Estimated by a model fitted to DFT

I4/mmm Pt2Si(101)/I4/mcm Nb5Ge3(110) by ML-predicted r2SCAN+rVV10 -> work of separation 3.6 J/m²
P6_222 TaGe2(0001)/I-42d CuPN2(100) by ML-predicted r2SCAN+rVV10 (remark: this method failed a lab check: work of separation) -> work of separation 2.7 J/m²